At the ML-r²SCAN+rVV10 with HSE06 band edges level, a cubic ScPt3(100) contact to tetragonal Cu2CdSnS4(001) (remark: this method failed a lab check) shows an n-type SBH of 0.30 eV.

At the ML-r²SCAN+rVV10 level, Fm-3m GeTe(100) on 4H SiC(11-20) (remark: this method failed a lab check) shows a separation work of 1.63 J/m².

At the ML-r²SCAN level, Rh2HfSi (space group P4/mmm) shows an ωp of 5.13 eV.

At the ML-HSE level, CaMn2Ni6Pd3F24 (space group C2) shows an estimated electronic band gap of 2.36 eV.